| formula | space group | case | functional | remark | result |
|---|---|---|---|---|---|
| C18H20CuN4O6 | P-1 | (1-11) surface, from the bulk band edges | ML-HSE06 | - | ionization potential 6.4 eV |
| Ge1 N6 Ti2 W1 | P-1 | (010)-oriented surface | ML-r²SCAN | - | adsorption energy of CH3 by r2SCAN 0.2 eV |
| Ca3 Cd1 Cl8 | R-3m | - | ML-r2SCAN+rVV10 | - | mean electron mass 0.6 electron masses |
| Cu6 Se8 Sn1 W1 | F-43m | Cu-site Ag (Ag$_{\mathrm{Cu}}$) | ML-HSE06 | further charges may be stable | transition level above valence band (+1/0) 0.1 eV |
| Ba1 In2 Ru1 | Cmcm | vacancy-mediated Ba self-diffusion, path: the easiest | ML-r2SCAN on a learned potential's paths | - | migration barrier 0.9 eV |
| Zr | P63/mmc | dilute S solute | ML-r²SCAN | - | heat of solution from its element -1.3 eV |
| As2 Ba1 Mg2 | Pnma | antisite Ba on the Mg sublattice (Ba$_{\mathrm{Mg}}$), in the growth limit that most favours this defect | ML-r2SCAN with HSE06 band edges | further charges may be stable | formation energy with Fermi level in mid gap 1.7 eV |
| MnVO2 | R-3m | neutral O vacancy, O-rich | ML-r²SCAN | - | defect formation energy 5.3 eV |